Crystal & Theory & Remark & Electron barrier from the first layer into the second [eV] \\
\hline
In0.25Ga0.75As0.3125Sb0.6875/Hg0.4375Cd0.0625Mg0.5S0.4375Te0.5625 on AlAs0.1875P0.8125(001) & ML-HSE06 + SOC & this method failed a lab check & -0.34 \\